Approximate values from a learned model for possibly hypothetical materials (not calculations).

1. Bi7RhSi8O28 (space group P1): ML-r2SCAN 11 component of the elastic stiffness tensor in Voigt notation 145 GPa
2. Sr8Mg2Al (space group C2/m): ML-r2SCAN 11 component of the elastic stiffness tensor in Voigt notation 27 GPa
3. UNiGe (space group Pnma): ML-r2SCAN 11 component of the elastic stiffness tensor in Voigt notation 179 GPa
4. Pb2Cu(PO4)2 (space group C2/m): ML-r2SCAN 11 component of the elastic stiffness tensor in Voigt notation 103 GPa
5. RhAl2Au (space group R-3m): ML-r2SCAN 11 component of the elastic stiffness tensor in Voigt notation 246 GPa
6. aluminum trifluoride (space group Pm-3m): ML-r2SCAN 11 component of the elastic stiffness tensor in Voigt notation 312 GPa
7. CaLaAl3O7 (space group Cmm2): ML-r2SCAN 11 component of the elastic stiffness tensor in Voigt notation 200 GPa
8. Mg2Pd9P (space group P4/mmm): ML-r2SCAN 11 component of the elastic stiffness tensor in Voigt notation 189 GPa
9. Sc3ZnIr2Si3 (space group Amm2): ML-r2SCAN 11 component of the elastic stiffness tensor in Voigt notation 251 GPa
10. K2Hg6Sn (space group P-3m1): ML-r2SCAN 11 component of the elastic stiffness tensor in Voigt notation 36 GPa
11. germanium diarsenide (space group Pbam): ML-r2SCAN+rVV10 11 component of the elastic stiffness tensor in Voigt notation 24 GPa
12. NiSi(BO3)2 (space group R-3): ML-r2SCAN+U 11 component of the elastic stiffness tensor in Voigt notation 486 GPa